Q: What does ML-r2SCAN give for Sr2Y2AlCd17Pd (R-3m)?
A: The Poisson ratio is 0.31.

Q: What does ML-r2SCAN give for Co2Mo2N4Se4Ti9 (P-6m2, #187)?
A: The Poisson ratio is 0.26.

Q: What does ML-r2SCAN+rVV10 give for CoS6Ti3 (C2/m, #12)?
A: The Poisson ratio is 0.20.

Q: What does ML-r2SCAN give for Mo4Nb5Zr2 (C2/m, #12)?
A: The Poisson ratio is 0.40.